As a reference point, AgMn$_3$PS$_6$ has an ML-estimated band gap E_g of 2.1 eV.